## ordered AlAs₀.₅P₀.₅ (P-4m2), Pᵢ
ML-r2SCAN with HSE06 band edges results
remark: further charges may be stable
(0/−) CTL above the VBM: 1.23 eV

## Sb (R-3m), dilute-limit Co incorporation
ML-r2SCAN+rVV10 results
impurity solution energy relative to its pure element: 1.56 eV

## Zn2GaPN4 (I-4), Mg on Zn's site
an ML model of the study of a defect (r2SCAN, against HSE06's band edges) results
remark: further charges may be stable
defect formation energy (DFE) with E_F at the center of the band gap, under defect-favoring growth conditions: 0.27 eV

## ZnV2O6 (Pbcn), Al on Zn's site
ML-HSE06 results
remark: further charges may be stable
(+/0) CTL above the VBM: 2.67 eV